Learned estimates of DFT results for possibly hypothetical materials (not calculations):

ML-HSE06 + SOC run on Si0.6875Ge0.3125/Al0.0625Ga0.9375As on In0.375Ga0.625P(001) (remark: this method failed a lab check) finished: hole barrier from the first layer into the second = 0.06 eV
ML-DFT (r2SCAN) run on WN2 (P42/mnm), (110) surface finished: surface energy = 0.95 J/m²
ML-DFT (r2SCAN) run on WMo2N6 (Pm) finished: formation energy = -0.35 eV per atom
ML-HSE06 + SOC run on In0.125Al0.875As0.4375Sb0.5625/In0.875Ga0.125As, strained to InP (001) (remark: this method failed a lab check) finished: electron barrier from the first layer into the second = -1.10 eV
an ML model of a dielectric-dependent hybrid + SOC run on PbHf0.75Ge0.25O3/NaSbO3 on KNbO3(001) (remark: this method failed a lab check) finished: hole barrier from the first layer into the second = 1.34 eV
ML-hybrid DFT (HSE06) run on Bi3Sc5S12 (C2/m), (100) surface, from the bulk band edges finished: ionization energy = 5.96 eV
ML-DFT (r2SCAN) run on As5K5Na3Nb3O24(10-1) surface (P1) finished: surface energy = 0.56 J/m²
ML-DFT (r2SCAN) run on crystalline Ta3Be in contact with HfO2 (remark: a learned potential made the glass) finished: unrelaxed work of separation = 3.59 J/m²
ML-hybrid DFT (HSE06) run on Y4Fe3WO12 (P4/mmm) finished: predicted band gap = 1.14 eV
ML-DFT (r2SCAN) run on HfTh3O8 (P1), neutral Th vacancy, Th-rich finished: formation energy = 15.35 eV
ML-DFT (r2SCAN) run on SrMg5Sb4 (P-3m1), at 300 K finished: isotopically pure lattice thermal conductivity = 1.49 W/(m K)
ML-DFT (r2SCAN) run on Ba7O24RbZr8 (Pm-3m), neutral oxygen vacancy, O-rich finished: formation energy = 0.25 eV
ML-hybrid DFT (HSE06) run on BCl2H4RbZn(10-1) surface (P2_1/m), from the bulk band edges finished: ionization energy = 8.05 eV
ML-r²SCAN+rVV10 run on TiOF2 (P21) finished: shear modulus = 43.3 GPa
ML-DFT (r2SCAN) run on CaMgP2O7 (P-1), (001) surface, from the bulk band edges finished: ionization energy = 8.05 eV
ML-hybrid DFT (HSE06) run on CdMg2Sb6 (I4_122) finished: predicted band gap = 0.82 eV